These calculated values have been blurred a little, so none is exact.

In the case of a CuI(110) (F-43m)/As$_2$Se$_3$(010) (P2$_1$/c) junction, the conduction band offset ΔE$_c$ (positive if lower in As$_2$Se$_3$) from approximate r2SCAN+rVV10 with HSE06 band edges is about 1.18 eV.
For Pm-3m Na3OCl(100) on I4/mmm CaO2(001), the approximate r2SCAN+rVV10 with HSE06 band edges conduction band offset ΔE$_c$ (positive if lower in CaO$_2$) is about -1.80 eV.
With approximate r2SCAN+rVV10 with HSE06 band edges, the conduction band offset ΔE$_c$ (positive if lower in AgInTe$_2$) for a La$_4$O$_4$Se$_3$(110) (Amm2)/AgInTe$_2$(110) (I-42d) junction is about -0.45 eV.
The conduction band offset ΔE$_c$ (positive if lower in SrHfO$_3$) that approximate r2SCAN+rVV10 with HSE06 band edges assigns to an Y$_3$Al$_5$O$_{12}$(110) (Ia-3d)/SrHfO$_3$(001) (Pnma) junction is -0.26 eV.
Estimated conduction band offset ΔE$_c$ (positive if lower in HfO$_2$) for P2/c MgWO4(11-1) on P21/c HfO2(11-1) (approximate r2SCAN+rVV10 with HSE06 band edges): -2.10 eV.
For a system consisting of a MgGeN$_2$(010) (Pna2$_1$)/MoSe$_2$(0001) (P6$_3$/mmc) junction, the approximate r2SCAN+rVV10 with HSE06 band edges conduction band offset ΔE$_c$ (positive if lower in MoSe$_2$) is about 1.63 eV.
